a (10$\bar{1}$1)-oriented SrGaO surface in P6$_{3}$/mmc, no. 194 was studied in ML-DFT-r2SCAN, where its work function Φ equals 2.8 eV. germanium-antimony-selenium-sulfur glass (26 at.% Ge, 4 at.% Sb, 7 at.% Se and 63 at.% S) was studied in an ML model of a learned potential, where its mass density ρ$_{m}$ equals 2.7 g/cm³. Ti$_{2}$Si$_{2}$Bi$_{2}$O$_{3}$ in R3, no. 146 was studied in ML-r²SCAN, from the Fermi surface, where its average Drude plasma frequency equals 3.0 eV. Tl$_{2}$NiPN in P2$_{1}$/m, no. 11 was studied in ML-DFT-r2SCAN, where its shear modulus equals 16 GPa. Within ML-DFT-r2SCAN, a film of AgTi on a-HfO$_{2}$, with 7 interfacial O atoms per nm² (remark: a learned potential made the glass) is found to have an unrelaxed work of adhesion of 3.8 J/m^2. Pna2$_{1}$ CdP$_{2}$(010) on Cmcm Ta$_{3}$N$_{5}$(110) was studied in ML-r²SCAN+rVV10 (remark: this method failed a lab check), where its interfacial work of separation equals 0.9 J/m^2. the Pbcm TlF(100)/Fm$\bar{3}$m Rb$_{2}$O(110) interface, fit 2 was studied in ML-r²SCAN+rVV10 with HSE06 band edges, where its VBO (TlF − Rb$_{2}$O) equals -2.2 eV. Within ML-DFT-r2SCAN, KZr3Te2 in P4/mmm is found to have an E$_{form}$ of -0.7 eV atom⁻¹. Within ML-DFT-r2SCAN, amorphous SiO$_{2}$/HfO$_{2}$ with a mixed-oxide dipole layer (50% Sn, 50% Pm) (remark: a learned potential made the glass; this method failed a lab check; the HfO2 is largely crystalline) is found to have a ΔV$_{T}$ of -0.29 V. Au$_{8}$GaSb$_{2}$ in C2/m, no. 12 was studied in ML-DFT-r2SCAN, where its ħω_p equals 5.0 eV. Within ML-r²SCAN+rVV10, Zr$_{18.9}$Si$_{10}$Sr$_{6.8}$O$_{64.4}$ glass (remark: a learned potential made the glass) is found to have a Young's modulus of 93 GPa. La$_{5}$InFe$_{2}$ in P$\bar{3}$m1, no. 164 was studied in ML-DFT-r2SCAN, where its E$_{form}$ equals 0.0 eV atom⁻¹. the NaTaO$_{3}$/LaAl$_{0.5}$Sc$_{0.5}$O$_{3}$ heterojunction (substrate: AgTaO$_{3}$(001)) was studied in an ML model of a dielectric-dependent hybrid+SOC (remark: this method failed a lab check), where its CBO (LaAl$_{0.5}$Sc$_{0.5}$O$_{3}$ − NaTaO$_{3}$) equals 2.2 eV. Within ML-DFT-r2SCAN, Ho2ScInS6 in R3 is found to have a clamped-ion dielectric permittivity ε(∞) of 6.7. a film of crystalline HfW on a-ZrO$_{2}$ was studied in ML-DFT-r2SCAN (remark: a learned potential made the glass), where its unrelaxed work of adhesion equals 4.3 J/m^2. amorphous SiO$_{2}$/HfO$_{2}$ with a mixed-oxide dipole layer (75% Cs, 25% Eu) was studied in ML-DFT-r2SCAN (remark: a learned potential made the glass; this method failed a lab check; the HfO2 is largely crystalline), where its ΔV$_{T}$ equals -1.87 V.